{"compound": "BaMg2As2", "space_group": "Fddd", "method": "ML-r2SCAN+rVV10", "ΔEf [eV/atom]": -1.09}
{"compound": "hexagonal Mg(10-11)/cubic K2PtCl6(111) stack", "method": "ML-r2SCAN+rVV10 with HSE06 band edges", "remark": "this method failed a lab check", "Schottky barrier Φn [eV]": 0.39}
{"compound": "a-SiO2-BaO-B2O3 (molar ratio 67:29.9:3.1)", "method": "ML-r2SCAN+rVV10", "remark": "a learned potential made the glass", "formation energy E_f [eV/atom]": -3.08}
{"compound": "cubic SrO(100)/tetragonal K2PtCl4(201) heterojunction, coincidence cell 2", "method": "ML-r2SCAN+rVV10 with HSE06 band edges", "valence-band offset (film minus the substrate) [eV]": 1.26}